Properties predicted by machine learning for materials that may not exist (not first-principles results):

We ran ML-r2SCAN+rVV10 on NaRhO2 (10-14) on tetragonal AlInN2 (001) [zincblende (100)] (remark: this method failed a lab check) and found that its work of separation W_sep is 1.91 J/m2.